CaNbO3 (Pnma, No. 62); ML-r²SCAN; phonon contribution to the Helmholtz free energy (T = 200 K) 51 meV per atom
Ag5MgY4 (P4/mmm, No. 123); ML-r²SCAN; Fermi-surface rms average of vF 5.5 ×10⁵ m/s
Pb3CaMn2O8 (P4mm); ML-r2SCAN+U and HSE06; ε_ion 20
Bi3Ge4SbSe12 (P-31m, No. 162); ML-r2SCAN shifted to the HSE06 gap + SOC; birefringence Δn at 589 nm 0.4